A fitted model's guesses for possibly hypothetical materials.

film of In (101) on SnO2 (101) (rutile structure) by ML-r2SCAN+rVV10 with HSE06 band edges → electron barrier height -0.29 eV
film of CuZn (110) on CaTiO3 (100) (orthorhombic perovskite structure) by ML-r2SCAN+rVV10 with HSE06 band edges → electron barrier height 0.22 eV
film of Au (111) on AlF3 (10−10) (rhombohedral trifluoride structure) by ML-r2SCAN+rVV10 with HSE06 band edges → electron barrier height 2.91 eV
film of Hf (0001) on BaSO4 (001) (baryte structure) by ML-r2SCAN+rVV10 with HSE06 band edges → electron barrier height 2.82 eV
film of Pb (111) on TiO2 (110) (brookite structure) by ML-r2SCAN+rVV10 with HSE06 band edges → electron barrier height 0.43 eV
film of Pd (001) on Hf-terminated SrHfO3 (101) (orthorhombic perovskite structure) by ML-r2SCAN+rVV10 with HSE06 band edges → electron barrier height 3.25 eV
film of Pb (111) on Na2O (111) (antifluorite structure) by ML-r2SCAN+rVV10 with HSE06 band edges → electron barrier height 1.93 eV
film of Ni (111) on NaTaO3 (010) (orthorhombic perovskite structure) by ML-r2SCAN+rVV10 with HSE06 band edges → electron barrier height 0.51 eV
Pb(001) on LiCl(110) (rock salt structure) by ML-r2SCAN+rVV10 with HSE06 band edges → electron barrier height 3.83 eV
film of Cu (001) on KMgF3 (110) (cubic perovskite structure) by ML-r2SCAN+rVV10 with HSE06 band edges → electron barrier height 3.31 eV
film of Al3Sc (111) on SiO2 (110) (rutile structure) by ML-r2SCAN+rVV10 with HSE06 band edges → electron barrier height 3.18 eV
film of Ni (111) on ZnTiO3 (0001) (ilmenite structure) by ML-r2SCAN+rVV10 with HSE06 band edges → electron barrier height 2.08 eV
film of CuAu (101) on ThO2 (110) (fluorite structure) by ML-r2SCAN+rVV10 with HSE06 band edges → electron barrier height 3.58 eV
film of Pd (001) on YOF (0001) (rhombohedral oxyfluoride structure) by ML-r2SCAN+rVV10 with HSE06 band edges → electron barrier height 3.67 eV
Ir(111) on KTaO3(110) (cubic perovskite structure) by ML-r2SCAN+rVV10 with HSE06 band edges → electron barrier height 0.14 eV
film of Au (111) on K-terminated KMgF3 (001) (cubic perovskite structure) by ML-r2SCAN+rVV10 with HSE06 band edges → electron barrier height 6.06 eV
film of Rh (001) on Ta2O5 (100) (B-type pentoxide structure) by ML-r2SCAN+rVV10 with HSE06 band edges → electron barrier height 1.36 eV
film of Ag (001) on SrF2 (110) (fluorite structure) by ML-r2SCAN+rVV10 with HSE06 band edges → electron barrier height 4.03 eV
film of Pb (111) on ZrO2-terminated BaZrO3 (001) (cubic perovskite structure) by ML-r2SCAN+rVV10 with HSE06 band edges → electron barrier height 1.69 eV
Nb(110) on Sc2Si2O7(110) (thortveitite structure) by ML-r2SCAN+rVV10 with HSE06 band edges → electron barrier height 1.55 eV
film of Pb (001) on Li3PO4 (010) (lithiophosphate structure) by ML-r2SCAN+rVV10 with HSE06 band edges → electron barrier height 4.47 eV
film of W (110) on AlN (10−10) (wurtzite structure) by ML-r2SCAN+rVV10 with HSE06 band edges → electron barrier height 2.78 eV
film of Pb (111) on BaF2 (110) (fluorite structure) by ML-r2SCAN+rVV10 with HSE06 band edges → electron barrier height 3.76 eV
Cu(111) on In2O3(01−12) (corundum structure) by ML-r2SCAN+rVV10 with HSE06 band edges → electron barrier height -0.03 eV
Ni(111) on PbF2(110) (fluorite structure) by ML-r2SCAN+rVV10 with HSE06 band edges → electron barrier height 2.43 eV
film of CuAu (101) on Si3N4 (0001) (β-silicon nitride structure) by ML-r2SCAN+rVV10 with HSE06 band edges → electron barrier height 4.02 eV
film of Bi (0001) on ZnWO4 (010) (wolframite structure) by ML-r2SCAN+rVV10 with HSE06 band edges → electron barrier height 0.69 eV
Cu3Au(111) on SnO2-ended BaSnO3(001) (cubic perovskite structure) by ML-r2SCAN+rVV10 with HSE06 band edges → electron barrier height 0.15 eV
film of Ir (111) on ZnGa2O4 (001) (spinel structure) by ML-r2SCAN+rVV10 with HSE06 band edges → electron barrier height 1.54 eV
film of Pt3Sn (111) on LaPO4 (010) (monazite structure) by ML-r2SCAN+rVV10 with HSE06 band edges → electron barrier height 4.23 eV
film of TiN (001) on SrF2 (111) (fluorite structure) by ML-r2SCAN+rVV10 with HSE06 band edges → electron barrier height 1.77 eV
film of Na (110) on YOF (0001) (rhombohedral oxyfluoride structure) by ML-r2SCAN+rVV10 with HSE06 band edges → electron barrier height 1.27 eV